# Learned estimates of DFT results for possibly hypothetical materials (not calculations)

When crystalline TlW on amorphous ZrO2 with 2 O/nm² between them is calculated with ML-r²SCAN (remark: a learned potential made the glass; this method failed a lab check), the EWF is 4.15 eV.
When a-Si44H28N14Co14 (2.540 g/cm3) is calculated with ML-r2SCAN+rVV10 (remark: a learned potential made the glass), the modulus of elasticity is 144 GPa.
We ran ML-HSE06 on Be4AlPSO11 (P-1) and found that its estimated VBM–CBM gap is 8.05 eV.
When a-Ta0.51Si0.29Sr0.2O1.03N0.69 is calculated with ML-r²SCAN (remark: a learned potential made the glass), the estimated energy gap including band tails is 2.61 eV.
When Zn2Be2SeS3 (Pmn2_1) is calculated with ML-HSE06, the estimated VBM–CBM gap is 4.15 eV.
We ran ML-HSE06 on a Cl interstitial (Cl_{i}) in Li6AsCl3 (Ibca) (remark: further charges may be stable) and found that its (0/1-) charge transition level above the VBM is 0.80 eV.
When the cubic ThSe(100)/monoclinic AlNbO4(110) interface is calculated with ML-r2SCAN+rVV10 (remark: this method failed a lab check), the work of separation is 1.31 J m-2.
We ran ML-r²SCAN on Al5P3S3 (Pmm2) and found that its average LTC at 300 K excluding isotope scattering, from r2SCAN Boltzmann transport calculations is 26.9 W/(m K).